Machine-learning estimates, not calculations

Formula & Theory & Work per unit area to separate the interface into two free surfaces [J m⁻²] \\
\hline
HgIn(01-12) [R-3m] with a ScSi(010) [Cmcm] overlayer & ML-estimated r2SCAN+rVV10 & 1.6 \\